Estimates, from a fitted model

Columns: ML-estimated zero-frequency dielectric constant; ML-estimated volume per atom [Å³/atom]
BiDyO3 31 15.2
Na2CuPtO4 10 11.4
SrAg2Nb2O7 55 13.5
Ga2CuS4 (Fd-3m) 11 18.5
CuFe(CO3)2 10 9.9
CuO3 7.5 11.8
CuYSe2 14 23
Mn3Co2Se8 16 19.1
K2Cu(WS4)2 10 24
LaVS4 14 23
ReO8Cl6C2 4.5 20
BaAs2CuO7 9 14.1
SmAlHg3Te2Se4 18 28
YCu4N3O10 8 11.9
Na5EuC4O12 7.1 12.3
BaSr2O3 22 18.4
Rb0.03K2.97Cu2SbO6 9 15.0
SrCoSO 12 17.9
Fe3Ba2Sb3O14 15 13.7
Ge2Sb2O 18 25
BaIn2Te4 12 37
Dy0.75Er0.25CoO3 17 10.4
CaBiAuO2 18 18.3
LaTaGeO6 28 13.2